Crystal & Symmetry & Functional & dip reflectivity R$_{dip}$ [%] \\
\hline
hexagonal Rh1 Ru2 Sc3 Sn3 & #189 & ML-r2SCAN & 42 \\
Si2NiIr3Pt6 & I4/m & ML-r2SCAN & 57 \\
monoclinic Ca2 In1 Ir3 & #8 & ML-r2SCAN & 48 \\
rhombohedral Au6 Ba2 Cu2 In1 Mg2 Zn3 & #166 & ML-r2SCAN & 58 \\
tetragonal Ba2 Pd4 Sb3 Si1 & #115 & ML-r2SCAN & 22 \\
tetragonal Ga1 Rh4 Sb3 Sr2 & #115 & ML-r2SCAN & 42 \\
hexagonal C2 Ga1 Ti3 & #194 & ML-r2SCAN & 45 \\
Ba3Ga2Sn3Au6 & Imm2 & ML-r2SCAN & 50 \\
CaNi2Tb2 & C2/m & ML-r2SCAN & 48 \\
orthorhombic Cu1 Ga1 Si2 Sr2 & #69 & ML-r2SCAN & 35 \\
tetragonal Nb2 Rh9 Zr1 & #123 & ML-r2SCAN & 59 \\
Hf4Ta2SbC2 & Cmmm & ML-r2SCAN & 42 \\